These calculated values have been blurred a little, so none is exact

Gallium on the silicon site beside arsenic at a silicon site in 4H-SiC was studied in approximate HSE06, where its binding energy (positive if they attract) (As_Si(+1) + Ga_Si(-1) → As_Si–Ga_Si(0)) equals 0.45 eV.

The C_O-N_O pair in monoclinic ZrO2 was studied in approximate HSE06 (remark: C_O(+6) may not be converged; a level of C_O–N_O may be missing), where its pair binding energy (C_O(+6) + N_O(-1) → C_O–N_O(+5)) equals 3.02 eV.

Mobile interstitial Mg, q = +2 in polar orthorhombic HfO2 was studied in approximate r2SCAN, where its kinetic barrier to long-range diffusion (along [0 0 1]) equals 1.9 eV.

Within approximate HSE06, an empty Zn lattice site immediately neighbouring substitutional Hf on the In site in InGaZnO4 (P2/m) (an ordered alloy) (remark: the host may rearrange around Hf_In–v_Zn(+2); a lower state of Hf_In–v_Zn(+2) may be missing; the host may rearrange around v_Zn(+1); a lower state of v_Zn(+1) may be missing) is found to have a binding energy of the +2 complex of -0.76 eV.

The V_In defect directly beside Ga on the In sublattice in bixbyite In2O3 (Ia-3) was studied in approximate HSE06 (remark: the host may rearrange around Ga_In–v_In(+1)), where its ε(+1/0) − E_V equals 0.95 eV.

A nearest-neighbor pair of a nitrogen atom occupying a carbon site and magnesium on the carbon site in cubic diamond (C) was studied in approximate HSE06, where its binding energy (positive if they attract) (Mg_C(-1) + N_C(+1) → Mg_C–N_C(0)) equals 3.68 eV.

Migration of interstitial indium in Y3Al5O12 (Ia-3d) (garnet, charge +3) was studied in approximate HSE06, where its migration enthalpy (in all three dimensions) equals 1.59 eV.

Within approximate HSE06, a Na_Ca substitution paired with a vacant F site in CaF2 (Fm-3m) is found to have a binding energy with the Fermi level at the conduction band's bottom of -0.4 eV.

Within approximate HSE06, the N_O-Sr_Hf complex in HfZrO4 (Pc) (an ordered alloy) is found to have a reaction energy gain for N_O(+4) + Sr_Hf(-2) → N_O–Sr_Hf(+2) of 2.6 eV.

A single O vacancy immediately neighbouring a single N atom replacing O in hexagonal La2O3 was studied in approximate HSE06 (remark: a level of N_O–v_O may be missing), where its binding energy of the pair in charge state -3 equals -0.49 eV.

Within approximate HSE06, C at a N site beside C in place of one N atom in wurtzite GaN (P63mc) (remark: C_N–C_N(+4) may not be converged; the host may rearrange around C_N–C_N(+4); the host may rearrange around C_N(+3)) is found to have a complex binding energy for total charge +4 of 2.83 eV.

N substituting for O beside B replacing a Si atom in orthorhombic Si2N2O was studied in approximate HSE06, where its binding energy with the Fermi level at mid-gap equals -1.06 eV.

A nearest-neighbor pair of a C_O substitution and C replacing an O atom in α-Al2O3 (R-3c) was studied in approximate HSE06 (remark: a level of C_O–C_O may be missing), where its +1/0 thermodynamic level (from VBM) equals 4.54 eV.

Within approximate HSE06, the interstitial Ga atom carrying total charge +3 in TiO2 (rutile) is found to have a migration energy (along [0 0 1]) of 0.36 eV.

Within approximate HSE06, the Mg_Si-N_O complex in α-quartz SiO2 (remark: Mg_Si–N_O can rearrange into a lower defect; the host may rearrange around Mg_Si(+1); a lower state of Mg_Si(+1) may be missing) is found to have a binding energy (attraction positive) for Mg_Si(+1) + N_O(+1) → Mg_Si–N_O(+2) of 4.76 eV.

Migration of interstitial silicon in BN (F-43m) (zinc-blende, charge +2) was studied in approximate HSE06, where its migration barrier (in all three dimensions) equals 4.47 eV.